Estimates, from a fitted model

Table. ML-estimated volume per atom [Å³ per atom].
PrScSe2O | 21
Re3P7 | 14.6
P213 Pr4Si4O3.24N6.88Cl0.2904Br0.5896 | 14.7
Pr11Co6Ge4 | 24
Nb14CoB4Sb2F14 | 14.0
RuBrN6 | 16.5
YbVS4 | 21
Sr2NiO2Li2Te2 | 19.5
MnH6Sn6BrBO3 | 17.4
Nb4Cd9F22 | 17.0
Sr2SbMoO6 | 15.6
CdP6H10O2 (P21/c, #14) | 13.5
NdH12Cr2NO12 | 8.8
KNiH4S2Br3 | 19.5
KSn4I0.45P2.55O12 | 16.8
YBiPb2O6 | 15.4
Rb6Si4AgMo3O20F | 16.2
ZnPH4ClO3 | 12.1
RbCu3P3H10O16 | 10.2
LiPr4SbH4O11 | 11.7
Cd2ZrF8(H2S)6 | 13.6
MgC4O4F6 | 12.5
Lu5Co2 (C2/c, #15) | 23
MgH7C3NO6 | 10.1